Machine-learning estimates, not calculations

With surrogate r2SCAN+rVV10, we obtain for the MgAu(110) [Pm-3m]/W2C(010) [Pbcn] interface an ideal work of separation of 2.98 J m⁻².